# Values estimated by a neural network

Cl<sub>8</sub>Se<sub>2</sub>Sn(01-1) surface (P-1), from the bulk band edges by ML-DFT-HSE06 → ionization potential 7.89 eV
As<sub>2</sub>HgSn (Pmma) by ML-DFT-r2SCAN → formation energy from the elements 0.03 eV atom⁻¹
CuLiO<sub>8</sub>Sc<sub>4</sub>(131) surface (Cmmm), from the bulk band edges by ML-DFT-HSE06 → ionization potential 7.40 eV
Pd(110)/1L Sb<sub>2</sub>Te<sub>3</sub> junction by ML-r2SCAN+rVV10 with HSE06 band edges (remark: this method failed a lab check) → φ<sub>Bn</sub> 0.07 eV